Rough figures, taken from calculations and perturbed at random.

The approximate r2SCAN meta-GGA value of the transition level ε(1-/2-) measured from the VBM for a Se vacancy neighboring a W vacancy in 2H-WSe₂ (remark: a lower state of v_Se–v_W(-1) may be missing; the host may rearrange around v_Se–v_W(-2)) is 1.5 eV.
For a system consisting of an O substitutional on F neighboring an Y substitutional on Ca in Ca1 F2 (Fm3̄m), the approximate PBE0 transition level ε(1+/0) measured from the VBM is 3.97 eV.
The approximate r2SCAN+rVV10 with HSE06 band edges prediction for the Ev(FeP₂) - Ev(ZnAs) of Pnnm FeP2(001) on Pbca ZnAs(001) is about -0.70 eV.
Property: Ev(BiOBr) - Ev(WTeSe); system: a WTeSe/BiOBr heterobilayer (remark: this method failed a lab check: barrier for holes); approximate r2SCAN+rVV10 with HSE06 band edges value: about -1.87 eV.
The predicted change in electron barrier height (ΔΦB,n) for B for Si in plane 4 (site 4, with 4 Si as neighbours) at a contact of amorphous Ti0.50Si0.50 on Si, sample 1, using approximate r2SCAN (VASP, relaxed), is 0.6 eV.
System: the interface of AlAs₁₋ₓSbₓ (x = 0.3125) with InₓGa₁₋ₓAs (x = 0.5625) grown on InP(001); functional: approximate HSE06 + SOC; Ec(In₀.₅₆₂₅Ga₀.₄₃₇₅As) - Ec(AlAs₀.₆₈₇₅Sb₀.₃₁₂₅): about -0.7 eV.
Density functional theory with approximate HSE06 hybrid DFT puts the transition level ε(0/1-) measured down from the CBM for a B substitutional on C neighboring a B substitutional on C in beta-SiC at about 0.38 eV.
If approximate r2SCAN meta-GGA is used for Al migration by the interstitial mechanism in ZnTe (F-43m, zinc-blende, charge +1), the resulting 3D migration barrier is 1.00 eV.
The approximate r2SCAN meta-GGA number for the impurity energy at the interface relative to the Ge interior of substitutional Pb on the Ge site at the GaAs/Ge(110) interface (1.46·10¹⁴ at./cm²) is -0.2 eV.
What does approximate HSE06 hybrid DFT give for the transition level ε(1-/2-) measured from the VBM of a C substitutional on S neighboring an O substitutional on S in 2H-WS₂ (remark: C_S–O_S(-1) has its parts in two layers)? about 1.56 eV.
The approximate r2SCAN+rVV10 with HSE06 band edges prediction for the Ec(Sm₂O₂Te) - Ec(Bi₂O₂Se) of Sm₂O₂Te(103) on top of Bi₂O₂Se(103) (remark: 4f levels left out) is about 2.32 eV.
The approximate r2SCAN meta-GGA result for the transition level ε(2+/1+) measured from the VBM of a Sc substitutional on Al neighboring the N self-interstitial in Al1 N1 is about 0.0 eV.
The approximate r2SCAN meta-GGA result for the barrier to migration in the [0 1 0] direction of Sb interstitial migration in Al2 O3 (C2/m, θ-phase, charge state -1) is about 0.11 eV.
Approximate HSE06 hybrid DFT predicts the transition level ε(2+/1+) measured from the VBM for substitutional S neighboring substitutional Sn in Si to be about 0.96 eV.
Note on a Sn substitutional on Hf neighboring a Zr substitutional on Hf in m-HfO₂: metastable transition level ε(0/1-) measured down from the CBM with approximate HSE06 hybrid DFT is about 0.82 eV.
Estimated metastable transition level ε(2+/1+) measured down from the CBM for a F substitutional on O neighboring an O vacancy in rutile SnO₂ (approximate HSE06 hybrid DFT): 1.13 eV.
Question: For an Al substitutional on Si neighboring a F substitutional on O in alpha-quartz SiO₂ (remark: the host may rearrange around F_O(0)), what is the binding energy of the complex (neutral defects, energy cost of separating the pair) in approximate HSE06 hybrid DFT? Answer: about 6.0 eV.
We consider crystalline NbAlN2 on amorphous Al2O3 with 4.5 O/nm² between them (remark: a learned potential made the glass), for which the approximate r2SCAN meta-GGA work of adhesion Wad for rigid separation is about 4.39 J/m².
